ML-HSE06 + SOC gives the junction between In0.4375Al0.5625As0.375Sb0.625 and AlSb, (001) orientation, at the in-plane lattice constant of InAs0.875P0.125 (remark: this method failed a lab check) a band offset VBM(In0.4375Al0.5625As0.375Sb0.625) − VBM(AlSb) of 0.01 eV.
ML-r2SCAN+rVV10 predicts that Zn2AsAt in I-42d, tetragonal has an average electron effective mass of 0.091 m₀.